Estimates, from a fitted model

Cd2Ge? ML-estimated elastic stiffness constant C12 is 10 GPa.
Regarding Ar0.6Si0.4, its ML-estimated C12 is 12 GPa.